Approximate values from a learned model for real and hypothetical materials:

Formula & Functional & Remark & Result \\
\hline
R-3m NaTmS$_{2}$(0001)/I-42d CuGaS$_{2}$(110) interface & ML-r2SCAN+rVV10 with HSE06 band edges & 4f levels left out & valence band step from CuGaS$_{2}$ to NaTmS$_{2}$ 1.44 eV \\
Pnma Sr$_{2}$Sn(100)/P4/nmm WO$_{3}$(001) interface & ML-r2SCAN+rVV10 with HSE06 band edges & - & valence band step from WO$_{3}$ to Sr$_{2}$Sn 2.32 eV \\
P2$_{1}$2$_{1}$2$_{1}$ As$_{2}$O$_{5}$(100)/F-43m CdTe(100) interface & ML-r2SCAN+rVV10 with HSE06 band edges & - & valence band step from CdTe to As$_{2}$O$_{5}$ -3.15 eV \\
P-3m1 HfS$_{2}$(0001)/P4/nmm Ba$_{2}$OTe(001) interface & ML-r2SCAN+rVV10 with HSE06 band edges & - & valence band step from Ba$_{2}$OTe to HfS$_{2}$ -1.38 eV \\
R3m InSe(0001)/P-4m2 AlInAs$_{2}$(112) [zincblende (110)] interface & ML-r2SCAN+rVV10 with HSE06 band edges & - & valence band step from AlInAs$_{2}$ to InSe -0.37 eV \\
Pnnm In$_{4}$Se$_{3}$(010)/P-4m2 AlInP$_{2}$(100) [zincblende (110)] interface & ML-r2SCAN+rVV10 with HSE06 band edges & - & valence band step from AlInP$_{2}$ to In$_{4}$Se$_{3}$ 0.65 eV \\
Fm-3m NaBr(110) on Fm-3m MgSe(100) & ML-r2SCAN+rVV10 with HSE06 band edges & - & valence band step from MgSe to NaBr -2.02 eV \\
F-43m GaSb(100)/Fm-3m CaF$_{2}$(110) interface, lattice match 2 & ML-r2SCAN+rVV10 with HSE06 band edges & - & valence band step from CaF$_{2}$ to GaSb 6.27 eV \\
Imma BaPbO$_{3}$(121)/F-43m AlSb(110) interface & ML-r2SCAN+rVV10 with HSE06 band edges & - & valence band step from AlSb to BaPbO$_{3}$ -1.27 eV \\
F-43m GaP(100)/Fm-3m BaTe(100) interface & ML-r2SCAN+rVV10 with HSE06 band edges & - & valence band step from BaTe to GaP 0.45 eV \\
I41/a SrMoO4(112) on Pm-3m KZnF3(110) & ML-r2SCAN+rVV10 with HSE06 band edges & - & valence band step from KZnF$_{3}$ to SrMoO$_{4}$ 0.38 eV \\
P4$_{2}$/mnm TiO$_{2}$(100)/Cmce FeSi$_{2}$(110) interface & ML-r2SCAN+rVV10 with HSE06 band edges & - & valence band step from FeSi$_{2}$ to TiO$_{2}$ -2.58 eV \\
F-43m TiPtSn(110)/P4$_{2}$/mnm MnF$_{2}$(100) interface & ML-r2SCAN+rVV10 with HSE06 band edges & - & valence band step from MnF$_{2}$ to TiPtSn 2.29 eV \\
F-43m CdTe(110)/Pm-3m KZnF$_{3}$(110) interface & ML-r2SCAN+rVV10 with HSE06 band edges & - & valence band step from KZnF$_{3}$ to CdTe 3.41 eV \\
P6$_{3}$/mmc GaSe(0001)/P4$_{2}$/mnm GeO$_{2}$(101) interface & ML-r2SCAN+rVV10 with HSE06 band edges & - & valence band step from GeO$_{2}$ to GaSe 3.03 eV \\
Ia-3d Y$_{3}$Al$_{5}$O$_{12}$(110)/P-1 HfZrO$_{4}$(001) [baddeleyite (001)] interface & ML-r2SCAN+rVV10 with HSE06 band edges & - & valence band step from HfZrO$_{4}$ to Y$_{3}$Al$_{5}$O$_{12}$ -0.12 eV \\
Fm-3m BaTe(100) on P3121 AlPO4(10-10) & ML-r2SCAN+rVV10 with HSE06 band edges & - & valence band step from AlPO$_{4}$ to BaTe 5.34 eV \\
Pnma MgB$_{4}$(100)/Ibam Ba$_{2}$ZnBi$_{2}$(010) interface & ML-r2SCAN+rVV10 with HSE06 band edges & - & valence band step from Ba$_{2}$ZnBi$_{2}$ to MgB$_{4}$ 0.32 eV \\
Pna2$_{1}$ ZnCl$_{2}$(010)/R-3m Ca$_{2}$PI(10-14) interface & ML-r2SCAN+rVV10 with HSE06 band edges & - & valence band step from Ca$_{2}$PI to ZnCl$_{2}$ -3.05 eV \\
I-42d AgAlTe$_{2}$(110)/Pm-3m SrTiO$_{3}$(100) interface & ML-r2SCAN+rVV10 with HSE06 band edges & - & valence band step from SrTiO$_{3}$ to AgAlTe$_{2}$ 2.69 eV \\
Fm-3m Na$_{2}$S(111)/Fm-3m CaO(100) interface & ML-r2SCAN+rVV10 with HSE06 band edges & - & valence band step from CaO to Na$_{2}$S 0.35 eV \\
Fm-3m Cs$_{2}$ZrCl$_{6}$(100)/P-3m1 SrMg$_{2}$As$_{2}$(0001) interface & ML-r2SCAN+rVV10 with HSE06 band edges & - & valence band step from SrMg$_{2}$As$_{2}$ to Cs$_{2}$ZrCl$_{6}$ -3.96 eV \\
I4/mmm Dy2O2Te(103) on I-42m Zr3GeO8(103) & ML-r2SCAN+rVV10 with HSE06 band edges & 4f levels left out & valence band step from Zr$_{3}$GeO$_{8}$ to Dy$_{2}$O$_{2}$Te 3.06 eV \\
R-3m NaErS$_{2}$(10-14)/P-3m1 La$_{2}$O$_{2}$S(0001) interface, lattice match 3 & ML-r2SCAN+rVV10 with HSE06 band edges & 4f levels left out & valence band step from La$_{2}$O$_{2}$S to NaErS$_{2}$ 0.62 eV \\
P6$_{3}$/mmc LiO(10-10)/P6$_{3}$/mmc MoTe$_{2}$(0001) interface & ML-r2SCAN+rVV10 with HSE06 band edges & - & valence band step from MoTe$_{2}$ to LiO -0.12 eV \\
F-43m InAs(110) on Fm-3m SnTe(100) & ML-r2SCAN+rVV10 with HSE06 band edges & - & valence band step from SnTe to InAs -0.77 eV \\
Fm-3m PbF$_{2}$(110)/C2/m As$_{2}$Te$_{3}$(001) interface & ML-r2SCAN+rVV10 with HSE06 band edges & - & valence band step from As$_{2}$Te$_{3}$ to PbF$_{2}$ -2.41 eV \\
P-4m2 CdZnTe2(100) [zincblende (110)] on I-42d MgSiAs2(101) & ML-r2SCAN+rVV10 with HSE06 band edges & - & valence band step from MgSiAs$_{2}$ to CdZnTe$_{2}$ 0.03 eV \\
Pnna GeAsSe(001) on Fm-3m Mg2Sn(111) & ML-r2SCAN+rVV10 with HSE06 band edges & - & valence band step from Mg$_{2}$Sn to GeAsSe -1.94 eV \\
Aea2 Si$_{2}$CN$_{4}$(100)/R3m MoS$_{2}$(0001) interface & ML-r2SCAN+rVV10 with HSE06 band edges & - & valence band step from MoS$_{2}$ to Si$_{2}$CN$_{4}$ -1.56 eV \\
Pnma Cs$_{2}$S(001)/I4/mmm Sr$_{2}$TiO$_{4}$(001) interface, lattice match 2 & ML-r2SCAN+rVV10 with HSE06 band edges & - & valence band step from Sr$_{2}$TiO$_{4}$ to Cs$_{2}$S 0.95 eV \\
R-3m RbHoSe$_{2}$(10-14)/Fm-3m PbTe(100) interface & ML-r2SCAN+rVV10 with HSE06 band edges & 4f levels left out & valence band step from PbTe to RbHoSe$_{2}$ -0.75 eV \\